This document contains no calculations or measurements, only machine-learned estimates of what each named method would give. Some random noise has been added.

The segregation energy (minimum dopant energy over interface sites minus its energy within the semiconductor) for one S atom in an interstitial position at the interface between Mo and Si (100) (remark: an idealized interface), according to ML-r²SCAN, is -2.0 eV.
Within ML-r²SCAN, the segregation energy per atom (most stable interface position minus a position inside the semiconductor) for the Fe_i defect at the interface of amorphous Ca0.8Ge0.2O1.2 on SiGe (100) (remark: an idealized interface; a learned potential made the glass) comes to about -0.46 eV.
With the ML-r²SCAN functional, the segregation energy per atom (most stable interface position minus a position inside the semiconductor) for Mo3Ge (A15) on Si (100) with Pt at an interstitial site at the interface (remark: an idealized interface) works out to -3.39 eV.
Here the dopant segregation energy (positive if the dopant prefers the semiconductor interior to every interface site) for Pd5In3 on Si (111) with interstitial Mn at the interface (remark: an idealized interface) is given by ML-r²SCAN as -1.83 eV.
The ML-r²SCAN number for the minimum segregation energy (interface minus semiconductor interior, at the most favourable site) of Sn on a host lattice site located at the Ge (100)/amorphous La0.6Al0.4O1.5 boundary (remark: an idealized interface; a learned potential made the glass) is about -0.06 eV.
What does ML-r²SCAN give for the segregation energy (final minus initial energy as the dopant leaves the semiconductor interior for the best interface site) of one Mo atom in an interstitial position at the plane of contact between CrGe and Si (111) (remark: an idealized interface)? -2.0 eV.
Estimated interfacial segregation energy (energy at the preferred interface site, taking the semiconductor interior as zero) for Sn on a host lattice site sitting between the RhSi film and the SiGe (100) surface (remark: an idealized interface) (ML-r²SCAN): about 0.13 eV.
Estimated segregation energy for Ga at a site normally held by Ge located at the Ge (100)/VRh3 boundary (remark: an idealized interface) (ML-r²SCAN): -0.49 eV.
Using ML-r²SCAN, we find that the bulk-to-interface segregation energy for an interstitial S atom at the interface of V3Ge (relaxed from COD 1538974) on Si (111) (remark: an idealized interface) is -1.81 eV.
For a system consisting of the Mo_i defect at the junction of PtGe and Si (111) (remark: an idealized interface), the ML-r²SCAN segregation energy is about -1.80 eV.
